Crystal, Space group, System, Theory, Remark, Valence band maximum below the vacuum level [eV]
ErIn₂Rh₃O₉(121) surface, Pnma, -, ML-GGA-PBEsol, 4f levels left out, 5.0
HfH₂O(0001) surface, P3̄, -, ML-r2SCAN+rVV10, -, 5.5
Ba₃LaInS₆(101̄0) surface, R3̄c, -, ML-r2SCAN+rVV10, -, 4.1
Mg₂ScSbTe₂(112̄0) surface, P3m1, -, ML-r2SCAN+rVV10, -, 4.8
MgAl6GeSb8, F-43m, (311) surface, ML-r²SCAN, -, 4.8
ZnGa₂S₄(110) surface, I4̄, -, ML-r²SCAN, -, 6.5
Sr6MgF14, Fmmm, (011) surface, ML-r²SCAN, -, 7.9
LaAgTeSe(201) surface, P2₁/c, -, ML-r2SCAN+rVV10, -, 5.1
Rb2PdO2, Immm, (001) surface, ML-r²SCAN, -, 1.3
CdCaSe₂(010) surface, Pna2₁, -, ML-r²SCAN, -, 5.9
Sr₅Bi₂S₂(130) surface, Cmc2₁, -, ML-r2SCAN+rVV10, -, 3.3
AgCa₂InSe₄(021) surface, Cmmm, -, ML-r²SCAN, -, 5.0
Mg2CdSe2S, Cmc21, (310) surface, ML-r2SCAN+rVV10, -, 6.5
NiHfMoO₆(21̄1̄2) surface, P312, -, ML-r2SCAN+U, -, 7.2
Ge₂S₃(011) surface, Pnma, -, ML-r²SCAN, -, 5.5
NpPuO4, R-3m, (10-17) surface, ML-r²SCAN, -, 4.5
HfTeO4, C2/m, (20-1) surface, ML-r²SCAN, -, 6.3
Er₂SnTe₅(301) surface, Imm2, -, ML-r²SCAN, 4f levels left out, 5.3
USe2O7, P-1, (113) surface, ML-r²SCAN, -, 7.7
pyrope (Mg₃Al₂Si₃O₁₂), -, (110) slab, ML-r²SCAN, -, 6.6
Y₃AuO₆(100) surface, P1̄, -, ML-r²SCAN, -, 5.7
CaBi2SiO6, P21/c, (001) surface, ML-r2SCAN+rVV10, -, 4.9
AgBiO₂(100) surface, C2/c, -, ML-r²SCAN, -, 4.7
Ag2O(SeO3)2, Pcca, (010) surface, ML-r2SCAN+rVV10, -, 6.9
Y2GeSe4, P2/m, (001) surface, ML-r²SCAN, -, 5.5
K₂MgCl₄(001) surface, Pbam, -, ML-r²SCAN, -, 6.7
GaPbSbO₆(110) surface, P4₂nm, -, ML-r²SCAN, -, 7.6
BSBr(0001) surface, P3̄m1, -, ML-r2SCAN+rVV10, -, 6.2
Fr₂AgGaF₆(331) surface, Fm3̄m, -, ML-r²SCAN, -, 5.8
KTa₃Mo₂O₁₄(0001) surface, R3̄m, -, ML-r²SCAN, -, 7.0
BaSnAs₂(110) surface, I4̄2d, -, ML-r2SCAN+rVV10, -, 4.0
NiMn(AlO3)2, I4mm, (114) surface, ML-r2SCAN+U, -, 6.5